Surrogate-model predictions

* AlGaAs₂ (100) [zincblende (110)]/BaCu₄S₃ (011): ML-predicted r²SCAN+rVV10 interface separation energy 1.1 J/m^2
* Fm-3m YSe(100) on Pm-3m BaSnO3(110): ML-predicted r²SCAN+rVV10 (remark: this method failed a lab check: work of separation) interface separation energy 2.6 J/m^2
* CaH₂ (011)/As₂Te₃ (001): ML-predicted r²SCAN+rVV10 interface separation energy 0.6 J/m^2
* Pm-3n V3Si(111) on Fm-3m Na2O(111): ML-predicted r²SCAN+rVV10 (remark: this method failed a lab check: work of separation) interface separation energy 1.9 J/m^2
* Au (100)/NaBr (110): ML-predicted r²SCAN+rVV10 (remark: this method failed a lab check: work of separation) interface separation energy 0.5 J/m^2
* Zr (0001)/WS₂ (0001): ML-predicted r²SCAN+rVV10 (remark: this method failed a lab check: work of separation) interface separation energy 2.4 J/m^2
* TmAu (111)/WC (112̄0): ML-predicted r²SCAN+rVV10 interface separation energy 3.4 J/m^2
* Fdd2 PtF4(110) on Fm-3m Li2O(111): ML-predicted r²SCAN+rVV10 interface separation energy 1.2 J/m^2